formula  method  remark  ΔEf [eV atom⁻¹]
amorphous Al69Y31 oxynitride with 33% N  ML-r²SCAN  a learned potential made the glass  -2.63
amorphous S51La49 oxynitride with 5% N  ML-r²SCAN  a learned potential made the glass  -2.84
amorphous Si₀.₆₄Sc₀.₃₆O₁.₁₂₉N₀.₄₆₁  ML-r²SCAN  a learned potential made the glass  -2.58
amorphous Si₀.₈₉Mg₀.₀₅Ti₀.₀₆O₀.₉₉₅N₀.₆₃₆  ML-r²SCAN  a learned potential made the glass  -2.11
amorphous (SiO₂)₀.₆₁(SrO)₀.₃₉  ML-r²SCAN  a learned potential made the glass  -3.10
amorphous Ge₃₆Sb₂₃Se₄₁ (at.%)  ML-r2SCAN+D3  a learned potential made the glass  -0.06
amorphous (SiO₂)₀.₆₀₅(MgO)₀.₃₁₄(Al₂O₃)₀.₀₈₁  ML-r²SCAN  a learned potential made the glass  -2.95
amorphous Al63Y20Ti9Ge8 oxide  ML-r²SCAN  a learned potential made the glass  -3.19